ML estimates for materials that may not exist (not simulated directly).

BeGaN$_3$Si (No. 9) / ML-GW (G0W0@r2SCAN) / estimated band gap: 6.34 eV
yttrium oxide (No. 164), substitutional Rh impurity at the Y site, in the growth that favours it most / ML-r2SCAN with HSE06 band edges (remark: further charges may be stable) / formation energy with Fermi level in mid gap: 1.55 eV